As$_2$FeInO$_8$ [I-4m2, tetragonal] by ML-r²SCAN+U and HSE06 => electronic part of the relative permittivity (ε$_{el}$) 4.09
BMgN$_3$Sr$_2$ [P-1, triclinic] by ML-r2SCAN meta-GGA => electronic part of the relative permittivity (ε$_{el}$) 4.49
CrO$_6$Pa$_2$Y [P1, triclinic] by ML-HSE06 hybrid DFT => electronic part of the relative permittivity (ε$_{el}$) 6.03
PoS$_2$ [P31m, trigonal] by ML-HSE06, on the structure from r²SCAN+rVV10 => ion-clamped dielectric constant from the HSE06 hybrid functional 12.0
As$_2$DyO$_{12}$TaW [Cc, monoclinic] by ML-r2SCAN meta-GGA => clamped-ion permittivity ε$_∞$ computed with the r2SCAN functional 3.55
CuGaIn$_4$Se$_8$ [P-42m, tetragonal] by ML-r2SCAN meta-GGA => electronic part of the relative permittivity (ε$_{el}$) 7.96
FeO$_6$SbY [P312, trigonal] by ML-HSE06 hybrid DFT => electronic part of the relative permittivity (ε$_{el}$) 4.89
Hg$_8$O$_{40}$SiTi$_{15}$ [Cm, monoclinic] by ML-r2SCAN meta-GGA => clamped-ion permittivity ε$_∞$ computed with the r2SCAN functional 5.63
Cl$_2$Cr$_3$F$_6$K$_2$ [P2$_1$/c, monoclinic] by ML-HSE06 hybrid DFT => electronic part of the relative permittivity (ε$_{el}$) 2.47
S$_6$Se$_3$SiSn$_2$Tl$_6$ [P2$_1$/c, monoclinic] by ML-r2SCAN meta-GGA => clamped-ion permittivity ε$_∞$ computed with the r2SCAN functional 7.17
Ag$_2$Cl$_{10}$F$_2$GeTc [P-1, triclinic] by ML-HSE06 hybrid DFT => electronic part of the relative permittivity (ε$_{el}$) 3.76
O$_5$SbTa [P4/n, tetragonal] by ML-HSE06 hybrid DFT => electronic part of the relative permittivity (ε$_{el}$) 3.96
MnO$_4$Sb$_2$ [Pbcn, orthorhombic] by ML-r²SCAN and HSE06 => electronic part of the relative permittivity (ε$_{el}$) 4.43
In$_2$Mo$_4$Se$_{21}$V$_2$Y$_4$ [I-4m2, tetragonal] by ML-HSE06, on the structure from r²SCAN+U => ion-clamped dielectric constant from the HSE06 hybrid functional 8.7
BaCr$_2$O$_5$Pb [P4/nmm, tetragonal] by ML-HSE06 hybrid DFT => electronic part of the relative permittivity (ε$_{el}$) 5.25
F$_2$O$_6$S$_2$Zn [R-3, rhombohedral] by ML-r2SCAN meta-GGA => electronic part of the relative permittivity (ε$_{el}$) 2.33
In$_2$S$_7$ [P-1, triclinic] by ML-r²SCAN and r²SCAN+rVV10 => electronic part of the relative permittivity (ε$_{el}$) 6.40
Al$_2$N$_2$O$_2$Si [P4$_1$22, tetragonal] by ML-PBE0 => electronic part of the relative permittivity (ε$_{el}$) 3.68
O$_8$P$_2$RuTl [R-3, rhombohedral] by ML-HSE06, on the structure from r²SCAN => ion-clamped dielectric constant from the HSE06 hybrid functional 4.54
AlGe$_7$Li$_4$Mg$_2$Na [Cm, monoclinic] by ML-r2SCAN meta-GGA => clamped-ion permittivity ε$_∞$ computed with the r2SCAN functional 16.1
CrO$_6$PdSr [P2$_1$/c, monoclinic] by ML-r2SCAN meta-GGA => electronic part of the relative permittivity (ε$_{el}$) 5.82
BaO$_{15}$Sc$_4$Ti$_4$ [P-3c1, trigonal] by ML-r2SCAN meta-GGA => electronic part of the relative permittivity (ε$_{el}$) 5.11
Cl$_2$OSb [Fddd, orthorhombic] by ML-r2SCAN meta-GGA => clamped-ion permittivity ε$_∞$ computed with the r2SCAN functional 5.28
Li$_3$Nb$_9$O$_{26}$Ti [P321, trigonal] by ML-r2SCAN meta-GGA => clamped-ion permittivity ε$_∞$ computed with the r2SCAN functional 5.78